# Output of a DFT surrogate for known or invented materials (not first-principles results)

crystal	theory	interface energy per unit area [J m-2]
Ca on InGaP2(001)	ML-r2SCAN	-3.2